{"compound": "monoclinic HfTi3Nb3W", "space_group": "C2/c, monoclinic", "system": "Nb hopping between interstitial positions, path: the easiest", "method": "ML-r2SCAN on a learned potential's paths", "migration energy [eV]": 0.31}
{"compound": "orthorhombic Ti3In10Sn3N16", "space_group": "Pmma, orthorhombic", "system": "neutral N monovacancy (VN), N-rich conditions", "method": "ML-DFT-r2SCAN", "E_f [eV]": 0.13}
{"compound": "Zr2PtIr2CuAl2", "space_group": "Cm", "method": "ML-DFT-r2SCAN", "plasma frequency [eV]": 3.52}
{"compound": "tetragonal BeAlSe2", "space_group": "I-42d, tetragonal", "system": "Se monovacancy (VSe)", "method": "ML-r2SCAN with HSE06 band edges", "remark": "further charges may be stable", "(0/-) charge transition level above the VBM [eV]": 1.85}
{"compound": "monoclinic KCl2", "space_group": "P2_1/c, monoclinic", "system": "(012) slab", "method": "ML-r2SCAN+rVV10", "E_surf [J/m^2]": 0.23}
{"compound": "Pr0.6Nb0.4O1.9 gate dielectric on gallium nitride", "method": "ML-r2SCAN with hybrid band edges", "remark": "a learned potential made the glass; this method failed a lab check; 4f levels left out", "conduction-band edge of the insulator above that of the semiconductor [eV]": 1.40}
{"compound": "rhombohedral HfZr2O6", "space_group": "R-3m, rhombohedral", "method": "ML-DFT-r2SCAN", "CBM effective mass [mₑ]": 1.02}
{"compound": "Al3La gate electrode on alumina", "method": "ML-DFT-r2SCAN", "remark": "a learned potential made the glass", "unrelaxed interfacial separation energy per unit area [J/m^2]": 1.75}
{"compound": "orthorhombic Nd3Ho4Mn3Ge12Ir10", "space_group": "Cmcm, orthorhombic", "method": "ML-DFT-r2SCAN", "G [GPa]": 71}
{"compound": "monoclinic Ca3NbAsW4O20", "space_group": "P2_1/c, monoclinic", "system": "(100) slab, from the bulk band edges", "method": "ML-DFT-r2SCAN", "ionization potential [eV]": 7.80}
{"compound": "VFeGe2", "space_group": "P21", "method": "ML-DFT-HSE06", "predicted VBM–CBM gap [eV]": 0.00}
{"compound": "orthorhombic SrCaPb6Se8", "space_group": "Fdd2, orthorhombic", "method": "ML-DFT-r2SCAN", "incompressibility [GPa]": 45.9}
{"compound": "Suzuki phase Na6CdCl8", "system": "Ag-on-Cd substitution (AgCd), in the growth environment that most promotes this defect", "method": "ML-r2SCAN with HSE06 band edges", "remark": "further charges may be stable", "E_form (E_F at midgap) [eV]": 0.54}
{"compound": "amorphous SiO2/HfO2 with an oxide layer of 75% Lu and 25% In", "method": "ML-DFT-r2SCAN", "remark": "a learned potential made the glass; this method failed a lab check; the HfO2 is largely crystalline", "V_th shift [V]": -0.193}
{"compound": "Hf3ThMnFe3F24", "space_group": "I4/mmm", "method": "ML-r2SCAN+U and HSE06", "total (electronic + ionic) dielectric constant": 7.4}
{"compound": "monoclinic SrMo2O6", "space_group": "C2/m, monoclinic", "method": "ML-DFT-r2SCAN", "predicted VBM–CBM gap [eV]": 0.73}
{"compound": "triclinic LaNdAl6Hg2O14", "space_group": "P-1, triclinic", "method": "ML-r2SCAN, quasi-harmonic to first order", "r2SCAN-calculated average linear thermal expansivity at T = 300 K [×10⁻⁶ K⁻¹]": 5.8}
{"compound": "trigonal Ca3LaAlZn3Ag6", "space_group": "P3m1, trigonal", "method": "ML-DFT-r2SCAN", "G [GPa]": 19.3}
{"compound": "Y2Ti3Ge4", "space_group": "Imm2", "system": "(110) surface", "method": "ML-DFT-r2SCAN", "workfunction [eV]": 3.78}
{"compound": "interface of InGaAs (31.25% In) with gallium arsenide, coherently strained to (001)-oriented In0.4375Ga0.5625As", "method": "ML-HSE06 with spin–orbit coupling", "remark": "this method failed a lab check", "conduction-band edge of the second layer above that of the first layer [eV]": 0.21}
{"compound": "lithium triborate (100) [Pna2_1]/neodymium antimonide (100) [Fm-3m] stack, coincidence cell 2", "method": "ML-r2SCAN+rVV10", "remark": "this method failed a lab check", "work of separation [J/m^2]": 0.56}
{"compound": "Si17.7Hf15.7O66.7 glass", "method": "ML-r2SCAN+rVV10", "remark": "a learned potential made the glass", "modulus of elasticity [GPa]": 87}
{"compound": "monoclinic LiCa3F6", "space_group": "C2/m, monoclinic", "system": "(001) slab", "method": "ML-DFT-r2SCAN", "E_surf [J/m^2]": 0.36}
{"compound": "orthorhombic TlLa2CuS4", "space_group": "Cmcm, orthorhombic", "method": "ML-r2SCAN+rVV10", "effective mass of a hole (m*_h) [mₑ]": 1.90}